Approximate values: calculated results with some random noise added.

This section concerns Pt_Si-Li_i in diamond cubic Si, whose Eb (Fermi energy at the valence band edge, isolated defects minus complex) in approximate DFT-HSE06 is about -0.25 eV.
Our approximate DFT-HSE06 estimate of the Eb ((Ta_Hf-H_i)^-6 from Ta_Hf^-5 + H_i^-1, isolated defects minus complex) for Ta_Hf-H_i in ferroelectric orthorhombic HfO2 (remark: some electrons of Ta_Hf–H_i(-6) may be the host's own; Ta_Hf–H_i(-6) may not be converged; some electrons of Ta_Hf(-5) may be the host's own; Ta_Hf(-5) may not be converged) is about 0.0 eV.
The short answer is that the approximate DFT-HSE06 Eb (Fermi level at the host's own trapped hole's level, isolated defects minus complex) for F on O's site next to Zr on Hf's site in HfO2 (Pca21) is -0.53 eV.
Modelling v_La-v_O in rhombohedral AlLaO3 (R-3c) with approximate DFT-HSE06, one finds that the Eb ((v_La-v_O)^-3 from v_La^-3 + v_O^0, isolated defects minus complex) is about -0.1 eV.
Question: For C on Al's site next to Mg on Al's site in alpha-Al2O3 (R-3c), what is the Eb ((C_Al-Mg_Al)^+1 from C_Al^+1 + Mg_Al^0, isolated defects minus complex) in approximate PBE0? Answer: 0.9 eV.
The approximate PBE0 data give the Eb ((Ti_In-v_In)^-2 from Ti_In^+1 + v_In^-3, isolated defects minus complex) for Ti_In-v_In in bixbyite In2O3 as about 1.81 eV.
With approximate DFT-HSE06, the Eb ((Al_Si-C_i)^-1 from Al_Si^-1 + C_i^0, isolated defects minus complex) for Al on Si's site next to interstitial C in diamond cubic Si (Fd-3m) (remark: Al_Si–C_i can rearrange into a lower defect) is 0.19 eV.
